Approximate values from a learned model for real and hypothetical materials.

With ML-DFT-r2SCAN, we obtain for Hf3MgZrV3Fe in P3m1, No. 156 an unscreened plasma frequency of 1.9 eV.
Calculations on amorphous Ge25Sb16Se44Te15 with ML-r2SCAN+rVV10 (remark: a learned potential made the glass) yield an energy of formation of -0.1 eV/atom.
Calculations on NpAsSe in P4/nmm, No. 129 with ML-r2SCAN+rVV10 yield an unscreened plasma frequency of 3.6 eV.
Calculations on Y5Te3Mo3As4S4 in P2_1, No. 4 with ML-r2SCAN+rVV10 yield a bulk modulus B_0 of 83 GPa.
Calculations on Zr3Fe6Ag2Sb7W3 in P4_2/mmc, No. 131 with ML-DFT-r2SCAN yield a bulk modulus B_0 of 112 GPa.
With ML-DFT-r2SCAN, we obtain for the (001) surface of NdHfSb in P4/nmm a DFT-r2SCAN adsorption energy of atomic fluorine of -2.7 eV.
With ML-DFT-HSE06, we obtain for C6F7NS in Pc an estimated VBM–CBM gap of 4.5 eV.
With ML-DFT-r2SCAN, we obtain for Li10N3I in P2_1/c, No. 14 an estimated VBM–CBM gap of 2.5 eV.
With ML-r2SCAN+rVV10, we obtain for a Sn (101) contact to ML MoSSe (S side down) an unrelaxed W_sep of 0.4 J m⁻².
With ML-r2SCAN+rVV10, we obtain for GeSb2Se6 in P1, No. 1 an effective mass of holes of 0.9 m_e.
Calculations on the (110) surface of AgCr5S8 in I-4m2 with ML-DFT-r2SCAN yield a surface energy γ of 0.7 J m⁻².
With ML-r2SCAN+rVV10, we obtain for Se-Sb-S glass (30 at.% Sb and 16 at.% S, balance Se) (remark: a learned potential made the glass) an energy of formation of -0.1 eV/atom.
Calculations on BaHf0.25Ti0.75O3/PbSnO3 on BaTiO3(001) with an ML model of a dielectric-dependent hybrid with spin–orbit coupling (remark: this method failed a lab check) yield a conduction band step from the first layer to the second layer of 0.2 eV.
With ML-r2SCAN with HSE06 band edges, we obtain for a Si interstitial in ZnSiAs2 in I-42d, No. 122 (in the growth limit that most favours this defect) (remark: further charges may be stable) a formation energy for E_F in the middle of the band gap of 4.1 eV.
With ML-DFT-r2SCAN, we obtain for the largely disordered RuTl/Al2O3 interface, with 4.5 O/nm² at the interface (remark: a learned potential made the glass) a rigid work of separation of 1.7 J m⁻².
With an ML model of the study of adsorption in HSE06+D4 (starting from r2SCAN's structures), we obtain for PtBi(10-11) in P6_3/mmc, No. 194 an energy of adsorption of CO from the D4-corrected HSE06 hybrid functional of -1.2 eV.
With ML-DFT-r2SCAN, we obtain for YVMnSi2 in I-4m2 a bulk modulus B_0 of 105 GPa.
Calculations on BiPtRhIrO6 in Cccm, No. 66 with ML-r2SCAN+U yield an unscreened plasma frequency of 2.3 eV.
With ML-DFT-r2SCAN, we obtain for ScCoZnSi2 in I-4m2, No. 119 a bulk modulus B_0 of 131 GPa.
With ML-DFT-r2SCAN, we obtain for Pd5SnGa(112) in P4/mmm, No. 123 a workfunction of 4.7 eV.
Calculations on the (101) surface of HfTi2Al2B10 in P-4m2 with ML-r2SCAN+rVV10 yield a workfunction of 4.4 eV.
With ML-DFT-r2SCAN, we obtain for Na4Al3InP4H4 in P3m1, No. 156 an estimated VBM–CBM gap of 2.2 eV.
Calculations on an As dopant on an O site in YSb7(PO4)8 in Cm, No. 8 with ML-DD-RSH-CAM (remark: further charges may be stable) yield an acceptor level (-1/0) above E_v of 3.0 eV.
Calculations on amorphous Hf52Si21Zr13Ta14 oxide with ML-r2SCAN+rVV10 (remark: a learned potential made the glass) yield an energy of formation of -3.4 eV/atom.
Calculations on Bi (0001) on top of β-YF3-structured YF3 (111) with ML-r2SCAN+rVV10 (remark: this method failed a lab check) yield an interfacial work of separation of 0.3 J m⁻².
With ML-r2SCAN with HSE06 band edges, we obtain for the ScAl3/CdS (0001) interface (remark: this method failed a lab check) an n-type barrier height of -0.3 eV.
Calculations on silicon titanium scandium oxide glass (Ti/(Si+Ti+Sc) = 0.32, Sc/(Si+Ti+Sc) = 0.08) with ML-DFT-r2SCAN (remark: a learned potential made the glass) yield an estimated E_g (with band tails) of 3.3 eV.
Calculations on vacancy-mediated O self-diffusion in La3(TeO6)(BO3) in P6_3, No. 173 (ion charge: -2, path: the easiest) with ML-HSE06 on a learned potential's paths yield a migration barrier of 0.6 eV.
Calculations on CuNb3 in Pm-3m, No. 221 with ML-DFT-r2SCAN yield a room-temperature resistivity of 43 μΩ-cm.
With ML-r2SCAN+rVV10, we obtain for Ga6Te5Ca(10-1) in P-1, No. 2 a VBM depth below vacuum of 4.5 eV.
With ML-DFT-HSE06, we obtain for ZnGa4As4S(11-20) in R3m, No. 160 (from the bulk band edges) a VBM depth below vacuum of 5.3 eV.
With ML-DFT-r2SCAN, we obtain for TaAl3 on Ga2AsSb(110) an interfacial energy of 1.2 J m⁻².